# Predictions of a model fitted to DFT for materials that may not exist

At the ML-RPBE level, the (010) surface of SmCo2Bi2 [Aea2] shows a DFT-RPBE adsorption energy E_ads of H of -0.51 eV. According to ML-r2SCAN meta-GGA, Sr2AgO2F [#166] has a low-frequency dielectric constant of 7.9. According to ML-r2SCAN+rVV10, Mo and V on each other's sites in V3MoSe8 [#187] (charge: 0) has a formation energy of a pair of neighbouring anti-site defects of 0.08 eV. According to ML-r2SCAN+rVV10, Sc5SbSe4 [I4/mmm] has a heat of formation of -1.66 eV/atom. At the ML-r2SCAN meta-GGA level, amorphous Al82Ba13Si5 oxide (remark: a learned potential made the glass) shows a static relative permittivity of 8.9. According to ML-r2SCAN meta-GGA, Zr3Mn2Zn7Pt8 [P63/mmc] has an intraband plasma frequency of 2.94 eV. According to ML-r2SCAN+U, La2CdRuO6 [#12] has a bulk modulus B0 of 147 GPa. At the ML-r2SCAN meta-GGA level, CaMg2Hg3As24 [#12] shows a directionally averaged lattice thermal conductivity κl at 300 K for a monoisotopic composition (Peierls–Boltzmann equation, r2SCAN) of 0.56 W/(m K). At the ML-r2SCAN+rVV10 with HSE06 band edges level, L12 Ni3Si(110) on top of trigonal SrGeTeO6(11-20) (remark: this method failed a lab check) shows an n-SBH of 1.46 eV. According to ML-r2SCAN meta-GGA, the (211) surface of Zr2Cu [#140] has an energy of adsorption of NH3 (r²SCAN meta-GGA) of -1.25 eV. At the ML-HSE06 hybrid DFT level, NdZr2F11 [Ibam] shows a clamped-ion dielectric permittivity ε(∞) of 2.23. According to ML-r2SCAN+rVV10 with HSE06 band edges, I4/mmm Sr3Ti2O7(001) on Pm-3m Na3OCl(100) has a valence band discontinuity ΔEv (positive if higher in the film) of 0.36 eV. According to ML-HSE06 hybrid DFT, K4Li2MnMoCl12 [#148] has an estimated E_gap of 2.33 eV. At the ML-r2SCAN meta-GGA level, Ti and Sb on each other's sites in Ti9C6Sb2 [#12] (charge: 0) shows a formation energy of a pair of neighbouring anti-site defects of 4.17 eV. According to ML-r2SCAN+rVV10, Fr18Cd2Te6S5 [#38] has a bulk modulus B0 of 14.4 GPa. At the ML-r2SCAN meta-GGA level, ZnV3O7 [#62] (remark: without LO-TO splitting) shows a highest optical phonon frequency at Γ of 1008 cm⁻¹. At the ML-r2SCAN with HSE06 band edges level, PdSi/diamond(100) (remark: this method failed a lab check) shows an n-SBH of 4.59 eV. According to ML-r2SCAN meta-GGA, Zr3In on H-terminated diamond(111) has an interfacial energy of 0.42 J/m². At the ML-r2SCAN+U level, Ba5Li3O12F [P63] shows an effective hole mass of 9.2 m0. According to ML-r2SCAN meta-GGA, Nb9Al21Tl2Rh2 [#12] has an estimated E_gap of 0.00 eV. At the ML-r2SCAN meta-GGA level, CaAg4Ga2 [P42/mnm] shows a heat of formation of -0.20 eV/atom. At the ML-r2SCAN+rVV10 level, amorphous Nb74Zr26 oxide (remark: a learned potential made the glass) shows a formation energy per atom of -3.04 eV/atom. At the ML-r2SCAN+rVV10 level, orthorhombic perovskite-type LaScO3(010) with an Au(111) overlayer (remark: this method failed a lab check) shows a reversible work per unit area to separate the interface into two free surfaces of 1.03 J/m². At the ML-r2SCAN meta-GGA level, Ca7Zn14OF44 [Fmm2] shows a heat of formation of -3.08 eV/atom.